Rough figures, taken from calculations and perturbed at random

{"formula": "ferroelectric orthorhombic HfO2", "case": "vacancy–Mg complex (Vac_O–Mg_Hf)", "xc": "approximate DFT-HSE06", "remark": "the host may rearrange around Mg_Hf(0)", "binding energy E_b for neutral defects (isolated defects minus complex) [eV]": 6.96}